Q: What does ML-r²SCAN give for Zr$_2$ZnP (space group #63)?
A: The resistivity at 300 K is 48 μΩ cm.

Q: What does ML-GGA-PBEsol give for Eu$_4$Ag (space group #156)?
A: The resistivity at 300 K is 65 μΩ cm.

Task: estimate the ML-GGA-PBEsol result for Sr11Zn2In8Ga2 (space group C2/m).
Answer: resistivity at 300 K 96 μΩ cm

Task: estimate the ML-r²SCAN result for CuTcP (space group P4/mmm).
Answer: resistivity at 300 K 16.5 μΩ cm

Q: What does ML-GGA-PBEsol give for MnFeRu$_2$ (space group #123)?
A: The resistivity at 300 K is 18.1 μΩ cm.

Task: estimate the ML-PBEsol + spin-orbit coupling result for ordered Tb$_2$Sm$_2$SnTe$_{1.5}$Se$_{1.5}$ (space group #12).
Answer: resistivity at 300 K 29.1 μΩ cm

Q: What does ML-r²SCAN give for CsBaAu$_2$Sb$_2$ (space group #164)?
A: The resistivity at 300 K is 46.2 μΩ cm.

Task: estimate the ML-PBEsol + spin-orbit coupling result for PdPt$_3$Cu$_6$ (space group #11).
Answer: resistivity at 300 K 6.9 μΩ cm

Task: estimate the ML-PBEsol + spin-orbit coupling result for SrPr3B6Pt6C11 (space group Cmm2).
Answer: resistivity at 300 K 41.4 μΩ cm

Q: What does ML-GGA-PBEsol give for Li$_2$Al$_3$In$_3$N$_7$ (space group #166)?
A: The resistivity at 300 K is 50 μΩ cm.

Task: estimate the ML-r²SCAN result for Fe$_2$Ni$_8$Pd (space group #12).
Answer: resistivity at 300 K 3.67 μΩ cm

Task: estimate the ML-r²SCAN result for Pd2Al9 (space group P21/c).
Answer: resistivity at 300 K 18.8 μΩ cm